Note: every value here is a machine-learned estimate of the named method's result; none was calculated or measured. Some random noise has been added.

As for the TiN(001)-on-C-ended W2C(110) (ζ-Fe2N structure) interface carrying 6.3e14 atoms/cm² of N (remark: not checked against measurements), the work of separation (relaxed, with the impurity staying on whichever surface gives the lower energy) with surrogate r2SCAN comes out at 0.77 J/m2.
For an interface holding Mn at a dose of 1.2e15 cm^-2 between TiAl(101) and LiCl(110) (rock salt structure) (remark: this method failed a lab check: a work of adhesion's change between two substrates), we find the surrogate r2SCAN+rVV10 relaxed work of separation (cost per unit area of detaching the film, with the impurity on the more favourable face) to be 0.8 J/m².
Applied to Au(111)/rock salt-type VC(001) with 11.7 atoms/nm² of S between film and substrate (remark: this method has passed no lab check, and failed one on pairs that react), surrogate r2SCAN+rVV10 gives the interfacial work of separation as 0.4 J/m2.
Q: What is the surrogate r2SCAN+rVV10 film-substrate work of separation (including relaxation, with the impurity remaining on the surface where it is more stable) for the In(101)-on-Ti5Si3(10-10) (Mn5Si3 structure) interface carrying 8.8 C atoms per square nanometre (remark: this method has passed no lab check, and failed one on pairs that react)? A: about 0.56 J/m².
Turning to TiAl(101) on Pd-ended delafossite-type PdCoO2(0001) with 11.7 atoms of C per square nanometre between them (remark: not checked against measurements), the surrogate r2SCAN impurity-modified work of separation amounts to 3.11 J/m2.
This section concerns Ir(001) on ZrO2-ended BaZrO3(001) (cubic perovskite structure) with an amount of N equivalent to 0.44 ML between them (remark: not checked against measurements), whose work of adhesion (energy per area to part the interface into relaxed surfaces, leaving the impurity where the energy is lower) in surrogate r2SCAN is 0.7 J/m2.
